Surrogate-model predictions

formula  method  separation work [J m⁻²]
Nb$_5$Te$_4$(100) (I4/m) grown on LaGa$_2$(0001) (P6/mmm)  ML-r2SCAN+rVV10  1.34
AuSn(0001) (P6$_3$/mmc) grown on TiTe$_2$(0001) (P-3m1)  ML-r2SCAN+rVV10  0.89